Calculated results with some random noise added

| crystal | system | theory | remark | +5/+2 level, VBM-referenced [eV] |
|---|---|---|---|---|
| m-ZrO2 | N on O's site next to interstitial H | approximate HSE06 | N_O–H_i(+5) may not be converged | 1.05 |